Estimates, from a fitted model

Columns: ML-estimated lattice constant a [Å]; ML-estimated formation enthalpy [eV atom⁻¹]; ML-estimated linear thermal expansion coefficient [10⁻⁶/K]; ML-estimated melting temperature [K]; ML-estimated average volume per atom [Å³]
strontium calcium manganese oxide (Sr3CaMn4O12) (Im-3, No. 204): 6.53, -2.6, 11.7, 1820, 11.17
VCrIr6 (P4/mmm): 4.083, -0.29, 7.9, 2293, 13.81
cerium iridium germanide (CeIr6Ge4) (P-6m2, No. 187): 7.33, -0.54, 8.9, 1868, 15.86
Ba3GeSe5 (I4/mcm, No. 140): 9.57, -1.7, 14.7, 1507, 30.8
Sr0.8Ca0.2NiSnF (P4/nmm, No. 129): 4.597, -1.7, 18.0, 1265, 19.52
intermetallic LiCu3 (Pm-3m, No. 221): 3.774, -0.05, 20.7, 1072, 12.07
Al2GaO4 (Fd-3m): 8.50, -3.1, 6.6, 2023, 9.44